Machine-learning estimates, not calculations

Formula; Functional; Remark; Work of separation W_sep [J/m²]
BaAgSb(10-10) with a Cu₂SnTe₃(010) overlayer; estimated r²SCAN+rVV10; this method failed a lab check: work of separation; 0.9
NbTe₄(100) with a Ni₂B(110) overlayer; estimated r²SCAN+rVV10; -; 1.9
Ag(111)/YSi(111) (CrB structure) stack; estimated r²SCAN+rVV10; this method has passed no lab check, and failed one on pairs that react; 1.7
Ru(0001)/TaN-terminated Ta₂N(10−11) (ε-Fe2N structure) stack; estimated r²SCAN+rVV10; this method has passed no lab check, and failed one on pairs that react; 3.7